Estimated by a model fitted to DFT

2H-molybdenum disulfide (space group P63/mmc), In–Mn complex (In_{Mo}–Mn_{Mo})
functional: ML-estimated HSE06 hybrid DFT
complex binding energy for (In_{Mo}-Mn_{Mo})^× formed from In_{Mo}′ + Mn_{Mo}^• (isolated defects minus complex): 0.46 eV